crystal  symmetry  method  remark  result
1L HfS2/Ta(111)  -  ML-r2SCAN+rVV10 with HSE06 band edges  this method failed a lab check  electron barrier height 0.45 eV
AgZnGaS3  Pnma  ML-HSE06  -  predicted band-gap energy 2.17 eV
TaVSi(021)  Cmmm  ML-r²SCAN  -  γ_surf 2.85 J/m^2
Ti9Nb9Zn17Ba37(100)  Immm  ML-r²SCAN  -  γ_surf 0.42 J/m^2